Estimates, from a fitted model

For each compound: ML-estimated volume per atom [Å³]; ML-estimated formation enthalpy [eV per atom]; ML-estimated shear modulus [GPa]; ML-estimated Debye temperature [K]
Nb5Ni4Sn4: 17.22, -0.31, 68, 333
H<sub>2</sub>Cr<sub>2</sub>S<sub>7</sub>: 18.20, -0.44, 16, 284
C<sub>4</sub>H<sub>11</sub>BCsIF<sub>4</sub>: 12.92, -0.9, 4.3, 186
In<sub>2</sub>Na<sub>2</sub>SiSe<sub>6</sub>: 27.9, -0.9, 11, 176
NaSr8Sb3I4O14: 19.43, -2.5, 28, 283
TiBa: 35.5, 0.10, 10, 148
K<sub>6</sub>P<sub>8</sub>Ni<sub>5</sub>: 23.0, -0.54, 17, 256
Sr<sub>3</sub>GeCl<sub>2</sub>O<sub>4</sub> (#14): 18.73, -2.9, 30, 321
TiLa2S0.02O1.98: 18.37, -2.6, 48, 311
Mg2Mo6O11 (R-3c): 11.19, -2.1, 60, 460
AuBa<sub>3</sub>S<sub>4</sub>Br: 29.1, -1.8, 17, 186
SrPH<sub>3</sub>O<sub>5</sub>: 10.88, -2.2, 24, 401
AgBCl<sub>4</sub>: 23.6, -1.0, 5.1, 148
Cs2KEuI6: 49.4, -1.7, 5.2, 97.4
Au<sub>7</sub>S<sub>4</sub>: 22.0, -0.04, 5.9, 86.0
HoCa<sub>2</sub>LiS<sub>4</sub>: 21.7, -2.3, 35, 356
Pt13Pb9: 19.78, -0.27, 40, 190
MoPSe: 17.40, -0.66, 60, 350
CoSr<sub>2</sub>PO<sub>6</sub>: 11.80, -2.7, 58, 456
ZnRb<sub>2</sub>P<sub>2</sub>SO<sub>10</sub>: 14.77, -2.3, 23, 349
Pd<sub>2</sub>TeBr<sub>2</sub>O<sub>3</sub>: 19.92, -0.66, 15, 187
InCl<sub>3</sub> (indium trichloride): 26.5, -1.4, 7.8, 166
K2Al2As2O9: 15.33, -2.4, 27, 395
CaNaCsGe<sub>4</sub>O<sub>11</sub> (#2): 15.35, -2.2, 29, 364
Ag2Te3: 26.9, -0.07, 12, 147
EuGe<sub>6</sub>S<sub>8</sub>: 22.7, -0.63, 21, 255
TiSr<sub>2</sub>SiO<sub>6</sub> (#12): 10.99, -3.4, 110, 595
ZnSrPHO<sub>5</sub>: 11.22, -2.5, 41, 429
PdK<sub>2</sub>N<sub>4</sub>C<sub>4</sub>Cl<sub>2</sub> (#14): 20.0, -0.35, 6.6, 192
NdAgSe2: 25.1, -1.4, 24, 210
TiS<sub>8</sub>F<sub>6</sub>: 19.07, -1.4, 8, 220
Al<sub>3</sub>Mn<sub>2</sub>Ca: 17.74, -0.29, 52, 434